1. β-Al₀.₅In₀.₂₅Ga₁.₂₅O₃/β-Ga₀.₇₅Al₁.₂₅O₃ heterojunction on a (010) β-Al₁.₂₅Ga₀.₇₅O₃ substrate: an ML model of a dielectric-dependent hybrid with spin–orbit coupling (remark: this method failed a lab check) hole barrier from the first layer into the second 0.24 eV
2. β-In₀.₂₅Al₀.₇₅GaO₃/β-In₀.₅Al₁.₅O₃ heterojunction on a (010) β-Al₁.₅In₀.₂₅Ga₀.₂₅O₃ substrate: an ML model of a dielectric-dependent hybrid with spin–orbit coupling (remark: this method failed a lab check) hole barrier from the first layer into the second 0.27 eV